{"compound": "OsO2 on CdS(0001)", "method": "ML-r²SCAN with HSE06 band edges", "remark": "this method failed a lab check", "φBn [eV]": 0.6}
{"compound": "AlGaAs2(110) with a ZrAl3 overlayer", "method": "ML-r²SCAN with HSE06 band edges", "remark": "this method failed a lab check", "φBn [eV]": 0.8}
{"compound": "YNi3 on Si(111), with segregated Ga", "method": "ML-r²SCAN with HSE06 band edges", "remark": "this method failed a lab check", "φBn [eV]": 0.5}
{"compound": "O-terminated diamond(111) with a Ti4P3 overlayer", "method": "ML-r²SCAN with HSE06 band edges", "remark": "this method failed a lab check", "φBn [eV]": 3.3}